# Surrogate-model predictions for materials that may not exist

Within ML-r²SCAN, Ca6Be2GeSb2P2 (space group P21/c) is found to have a static permittivity of 17.2.
Within ML-r²SCAN+rVV10 and PBEsol+U, cubic Cs2LiCeBr6 (space group Fm-3m) is found to have a static permittivity of 9.4.
monoclinic Ba2ZnAsN (space group P2_1/m) was studied in ML-r²SCAN, where its static permittivity equals 22.9.
orthorhombic BaLu2Te4 (space group Pnma) was studied in ML-r²SCAN, where its static permittivity equals 15.2.
MgBAs2 (space group P1) was studied in ML-r²SCAN, where its static permittivity equals 12.3.
rhombohedral Fe3Br2O2 (space group R3m) was studied in ML-r²SCAN, with HSE06's ε∞, where its static permittivity equals 9.9.
monoclinic In(IrO3)Br (space group P2_1/c) was studied in ML-r²SCAN and r²SCAN+rVV10, where its static permittivity equals 11.9.
orthorhombic thallium tin triiodide (space group Pnma) was studied in ML-r²SCAN and r²SCAN+rVV10, where its static permittivity equals 31.7.